These calculated values have been blurred a little, so none is exact.

For the top of the highest hop in which the guest moves for diffusion of the Ge_Ta-V_Ta complex in cubic TaC (Fm-3m, #225, rock-salt) (remark: The lowest form has the vacancy as far from the guest as the definition allows, so they may repel, and be kept together only by the definition), the approximate r²SCAN value is about 1.44 eV.
The entry for 1L-WSi2N4/1L-MoSi2N4 records the approximate r2SCAN+rVV10 with HSE06 band edges electron barrier from the lower sheet into the upper as 0.48 eV.
Using approximate HSE06, we find that the partition energy (inside AlAs less inside GaAs) for the Sc-on-Al or Sc-on-Ga substitutional defect at the interface of AlAs on (001) GaAs (impurity sheet density 1.56×10¹⁴ cm⁻²) is -0.2 eV.
The short answer is that the approximate r²SCAN migration barrier (in all three dimensions) for diffusion of the Ga_Au-V_Au complex in Au is about 0.52 eV.
The approximate HSE06+SOC data give the shift of the electron barrier for Ga for Ge in the film (site 11, with 8 Ti and 1 Ge as neighbours) at a contact of amorphous Ti0.50Ge0.50 on Ge, sample 1 as about -0.04 eV.
For 1L-HfSe2/1L-HfSeS, the electron barrier from the lower sheet into the upper at the approximate r2SCAN+rVV10 with HSE06 band edges level of theory is 0.15 eV.
In the case of a Σ19(116) grain boundary in Cu with C in hole 1 and S in hole 2 and C for its roomy atom and S for its tight atom, the segregation energy per defect from approximate r²SCAN is about -0.79 eV.
When Sc on Ti's site next to Sc on Ti's site in tetragonal SrTiO3 (I4/mcm) (remark: sensitive to the host's soft mode; the perfect host can distort, which the reference lacks) is treated with approximate HSE06, the metastable transition level below conduction band (0/-1) is 2.3 eV.
Property: electron barrier; system: hexagonal TaB2(10-11) deposited on monoclinic Al2O3(100) (remark: this method failed a lab check: a barrier's change between two metals on one substrate); approximate r2SCAN+rVV10 with HSE06 band edges value: about 2.5 eV.
This section concerns substitutional S on the As site at the Al0.5Ga0.5As/GaAs(001) interface (impurity sheet density 0.78×10¹⁴ cm⁻²), whose segregation energy (from the interior of Al0.5Ga0.5As) in approximate r²SCAN is 0.0 eV.
